Surrogate-model predictions

Q: What does ML-r2SCAN+rVV10 give for the YIr2(100)/LaBO3(100) interface (remark: this method failed a lab check: work of separation)?
A: The ideal work of separation is 1.4 J/m².

Q: What does ML-r2SCAN+rVV10 give for Pt3Sn(111) on HfSi2(101) (C49 structure) (remark: this method has passed no lab check, and failed one on pairs that react)?
A: The ideal work of separation is 3.3 J/m².

Q: What does ML-r2SCAN+rVV10 give for the AgLaOS(001)/CuPN2(101) interface?
A: The ideal work of separation is 2.1 J/m².

Q: What does ML-r2SCAN+rVV10 give for the ErMg(100)/YPt2(100) interface?
A: The ideal work of separation is 3.7 J/m².

Q: What does ML-r2SCAN+rVV10 give for Nb(110) on MgCO3(10−14) (calcite structure) (remark: this method failed a lab check: a work of adhesion's change between two substrates)?
A: The ideal work of separation is 0.7 J/m².

Q: What does ML-r2SCAN+rVV10 give for the YIr2(100)/Ge2ON2(110) interface (remark: this method failed a lab check: work of separation)?
A: The ideal work of separation is 3.7 J/m².

Task: estimate the ML-r2SCAN+rVV10 result for the hexagonal NbN(10-10)/NaRhO2(0001) interface (remark: this method failed a lab check: work of separation).
Answer: ideal work of separation 1 J/m²

Task: estimate the ML-r2SCAN+rVV10 result for the AgAlTe2(101)/cubic ZnS(110) interface.
Answer: ideal work of separation 0.3 J/m²